PtPdMgCa (P4mm, No. 99)
functional: ML-r2SCAN
modulus of elasticity in tension: 83 GPa

CsTmHfSe4 (P2_12_12_1, No. 19)
functional: ML-r2SCAN+rVV10 and r2SCAN
maximum squared thickness-shear coupling factor: 0 %